Rough figures, taken from calculations and perturbed at random.

Within approximate r2SCAN, the pairing energy (energy cost of separating the pair) for (C_O–Si_Hf)^+6 formed from C_O^+6 + Si_Hf^0 for a carbon–silicon defect pair (C_O–Si_Hf) in HfO2 (Pca2_1) (remark: the host may rearrange around C_O–Si_Hf(+6); C_O–Si_Hf(+6) may not be converged; the host may rearrange around C_O(+6); C_O(+6) may not be converged) comes to about 1.75 eV.
When sulfur interstitial migration in ordered ferroelectric HfZrO4 (Pc, q=-2) (remark: In r2SCAN a form with the displaced host atom further from the guest, or the host further rearranged, lies up to 0.2 eV below the lowest compact form) is treated with approximate HSE06, the energy barrier for migration within the (0 1 0) plane is about 1.6 eV.
For the valence band offset E_v(Sr3As4) − E_v(SrO) for Sr3As4(110) (Fdd2)/SrO(100) (Fm-3m), the approximate r2SCAN+rVV10 with HSE06 band edges value is about 1.5 eV.
Approximate HSE06 with spin–orbit coupling | an Al0.625Ga0.375As0.75Sb0.25/In0.1875Al0.0625Ga0.75As heterostructure on a (001) GaAs substrate | conduction band offset E_c(In0.1875Al0.0625Ga0.75As) − E_c(Al0.625Ga0.375As0.75Sb0.25) | -0.49 eV
Here the energy of the lowest-lying structure found with net charge -1 and pair distance 4.08 Å, referenced to the closest pair for a hafnium–nitrogen defect pair (Hf_Ge–N_O) in hexagonal GeO2 is given by approximate r2SCAN as about -0.54 eV.
Within approximate r2SCAN+rVV10 with HSE06 band edges, the valence band offset E_v(BiTeBr) − E_v(CF) for the CF/BiTeBr vdW heterojunction (remark: this method failed a lab check: barrier for holes) comes to 2.07 eV.
The approximate r2SCAN+rVV10 with HSE06 band edges value of the valence band offset E_v(Ga2AsP) − E_v(Bi2TeO6) for Ga2AsP(001) (P-4m2) [zincblende (100)]/Bi2TeO6(010) (Cmce) is about 2.41 eV.
Density functional theory with approximate HSE06 puts the energy barrier for migration within the (0 0 1) plane for boron interstitial migration in ordered zinc-blende InGaAs2 (P-4m2, q=+1) at about 1.63 eV.
When vacancy-mediated sulfur diffusion on the silicon sublattice in diamond-cubic Si (Fd-3m, q=0) (remark: By r2SCAN's final energies the form with 2 unpaired electrons is 0.03 eV lower, but its own barrier failed a test; By HSE06's final energies the form with 2 unpaired electrons is 0.12 eV lower, but its own barrier failed a test) is treated with approximate HSE06, the migration energy (E_m) for three-dimensional transport is 1.73 eV.
The approximate r2SCAN number for the three-dimensional diffusion barrier (upper limit) of Co migration by the interstitial mechanism in HfO2 (P21/c, monoclinic, charge +2, unpaired electrons: 1) (remark: If the spin changes on the way, to 3 unpaired electrons, the barrier in r2SCAN could be as low as 3.10 eV; If the spin changes on the way, to 3 unpaired electrons, the barrier in HSE06 could be as low as 2.89 eV) is about 3.60 eV.
Entry for NbRuSb(100) (F-43m)/GdInO3(10-10) (P6_3cm) (remark: 4f levels left out): approximate r2SCAN+rVV10 with HSE06 band edges conduction band offset E_c(NbRuSb) − E_c(GdInO3) = -0.1 eV.
